Estimates for ideal, clean interfaces

Q: What does estimated r2SCAN+rVV10 give for I4/mmm MoSi2(101) on Fddd SrN6(011) (remark: this method failed a lab check: work of separation)?
A: The work per unit area to separate the interface into two free surfaces is 0.6 J m-2.

Task: estimate the estimated r2SCAN+rVV10 result for a HfB2(0001) (P6/mmm)/Ti2N(210) (P42/mnm) junction.
Answer: work per unit area to separate the interface into two free surfaces 6.6 J m-2